| Compound | Symmetry | Theory | Cohesive energy E_c [eV per atom] |
|---|---|---|---|
| Be₂Si | Fm3̄m | ML-r²SCAN | 3.94 |